# Learned estimates of DFT results for real and hypothetical materials (not simulated directly)

## CdSbS$_{2}$ [#62]
ML-rev-vdW-DF2 results
density ρ: 5.04 g/cm3